Rough figures, taken from calculations and perturbed at random.

Method: approximate HSE06; property: E_CBM - E(-1/-2); structure: the Zn_Ga–Cd_Ga complex in gallium phosphide (GaP); value: about 1.8 eV.
In the approximate HSE06 description of the Va_B–N_B complex in hexagonal BN, the E_CBM - E(0/-1) is 2.3 eV.
Density functional theory with approximate HSE06 puts the E_CBM - E(-1/-2) for the H_i–Pt_Si complex in Si (remark: at or just beyond a band edge in HSE06) at about -0.1 eV.
Applied to the Mg_Al–C_Al complex in α-Al2O3 (remark: C_Al–Mg_Al(-5) has rearranged away from the named sites; the host may rearrange around C_Al–Mg_Al(-5); some electrons of C_Al–Mg_Al(-5) may be the host's own; C_Al–Mg_Al(-5) may not be converged; C_Al–Mg_Al(-6) can rearrange into a lower defect; C_Al–Mg_Al(-6) has rearranged away from the named sites; the host may rearrange around C_Al–Mg_Al(-6); some electrons of C_Al–Mg_Al(-6) may be the host's own; C_Al–Mg_Al(-6) may not be converged), approximate HSE06 gives the E_CBM - E(-5/-6) as about 0.20 eV.
Based on approximate HSE06, the E_CBM - E(0/-2) for the Zr_Sc–Mg_Sc complex in C-type Sc2O3 is estimated at about 0.30 eV.
